Machine-learning estimates, not calculations

At the surrogate r2SCAN+rVV10 level, a cubic HfMo2(110)/cubic Ba3SnO(110) stack shows an interface separation energy of 1.7 J m-2.
According to surrogate r2SCAN+rVV10, a W(110) [Im-3m]/tetragonal Ga2AsP(001) [zincblende (100)] stack (remark: this method failed a lab check: work of separation) has an interface separation energy of 2.8 J m-2.
At the surrogate r2SCAN+rVV10 level, I4/mmm Ba2HfS4(001) on Fm-3m Ar(100) shows an interface separation energy of 0.1 J m-2.
At the surrogate r2SCAN+rVV10 level, P42/mnm MoO2(100) on Fm-3m Li2O(111) (remark: this method failed a lab check: work of separation) shows an interface separation energy of 0.5 J m-2.
At the surrogate r2SCAN+rVV10 level, a trigonal CaZn2P2(10-11)/rhombohedral NaNO3(11-20) stack shows an interface separation energy of 0.6 J m-2.
At the surrogate r2SCAN+rVV10 level, Fm-3m DyH2(111) on Pm-3m ScRh3(111) shows an interface separation energy of 2.6 J m-2.
According to surrogate r2SCAN+rVV10, a hexagonal Sr(0001)/rhombohedral Bi2Te2Se(0001) stack (remark: this method failed a lab check: work of separation) has an interface separation energy of 1.3 J m-2.
At the surrogate r2SCAN+rVV10 level, a cubic TiIr3(100)/cubic Li(110) stack shows an interface separation energy of 3.3 J m-2.
According to surrogate r2SCAN+rVV10, an orthorhombic CrB(111)/tetragonal PbTiO3(100) stack (remark: this method failed a lab check: work of separation) has an interface separation energy of 1.5 J m-2.
At the surrogate r2SCAN+rVV10 level, a tetragonal ZrAl3(001)/hexagonal MoSe2(0001) stack (remark: this method failed a lab check: work of separation) shows an interface separation energy of 0.6 J m-2.
According to surrogate r2SCAN+rVV10, an orthorhombic ZrGe(001)/tetragonal ScVO4(100) stack (remark: this method failed a lab check: work of separation) has an interface separation energy of 0.9 J m-2.
At the surrogate r2SCAN+rVV10 level, a cubic YIr2(100)/hexagonal Ru(10-10) stack shows an interface separation energy of 4.4 J m-2.
At the surrogate r2SCAN+rVV10 level, a hexagonal Nb2GaC(0001)/cubic FeS2(100) stack (remark: this method failed a lab check: work of separation) shows an interface separation energy of 3.1 J m-2.
According to surrogate r2SCAN+rVV10, an orthorhombic Nb3B4(101)/hexagonal La(0001) stack has an interface separation energy of 3.1 J m-2.
At the surrogate r2SCAN+rVV10 level, a cubic Sc3InN(110)/orthorhombic ZrGe2(021) stack shows an interface separation energy of 2.3 J m-2.
At the surrogate r2SCAN+rVV10 level, a hexagonal Hf5Al3N(10-10)/tetragonal BaWO4(001) stack (remark: this method failed a lab check: work of separation) shows an interface separation energy of 1 J m-2.